Surrogate-model predictions

Calculations on rhombohedral Ni3C(11-23) grown on tetragonal Nb5Si3(101) with ML-estimated r²SCAN+rVV10 yield an interfacial work of separation of 4.23 J m⁻².
Calculations on bcc Ta(100) grown on L12 NbRh3(100) with ML-estimated r²SCAN+rVV10 yield an interfacial work of separation of 5.03 J m⁻².